Estimated by a model fitted to DFT

monoclinic Bi2Se3O10 (11-1) deposited on rhombohedral RbSmSe2 (10-14) by surrogate r²SCAN+rVV10 -> work of separation 0.74 J m⁻²
antifluorite Ir2P (111) deposited on rhombohedral NaInSe2 (10-11) by surrogate r²SCAN+rVV10 (remark: this method failed a lab check: work of separation) -> work of separation 1.32 J m⁻²
orthorhombic Au2O3 (010) deposited on cubic AgCl (110) by surrogate r²SCAN+rVV10 -> work of separation 1.6 J m⁻²
D0a Cu3Al (001) deposited on TiSi2 (010) (Fddd) by surrogate r²SCAN+rVV10 -> work of separation 2.69 J m⁻²
L12 ThRh3 (111) deposited on hexagonal NbSi2 (0001) by surrogate r²SCAN+rVV10 -> work of separation 4.18 J m⁻²
rhombohedral NiS (10-11) deposited on cubic V3Si (100) by surrogate r²SCAN+rVV10 -> work of separation 4.04 J m⁻²
P63mc CdSe(11-20) on Pm-3m Ca3BiN(110) by surrogate r²SCAN+rVV10 -> work of separation 0.73 J m⁻²
tetragonal HfSiS (001) deposited on TiSi2 (001) (Cmcm) by surrogate r²SCAN+rVV10 -> work of separation 0.77 J m⁻²
cubic RuAl (100) deposited on orthorhombic FeAl3Si2 (100) by surrogate r²SCAN+rVV10 -> work of separation 5.69 J m⁻²
Pd (111) in contact with zinc blende-type BN (110) by surrogate r²SCAN+rVV10 (remark: this method failed its lab check) -> work of separation 1.79 J m⁻²
TiAl (101) in contact with PbF2 (110) by surrogate r²SCAN+rVV10 (remark: this method failed a lab check: a work of adhesion's change between two substrates) -> work of separation 1.31 J m⁻²
cubic PrB6 (111) deposited on cubic RuAl (100) by surrogate r²SCAN+rVV10 -> work of separation 4.25 J m⁻²
rhombohedral Bi (01-12) deposited on rhombohedral BaSiF6 (11-20) by surrogate r²SCAN+rVV10 (remark: this method failed a lab check: work of separation) -> work of separation 0.21 J m⁻²
tetragonal TiAl (001) deposited on body-centered cubic Na (111) by surrogate r²SCAN+rVV10 -> work of separation 1.1 J m⁻²
orthorhombic PtSi (011) deposited on cubic RbI (110) by surrogate r²SCAN+rVV10 (remark: this method failed a lab check: work of separation) -> work of separation 0.45 J m⁻²
monoclinic As2S3 (010) deposited on antiferroelectric PbZrO3 (100) by surrogate r²SCAN+rVV10 -> work of separation 0.38 J m⁻²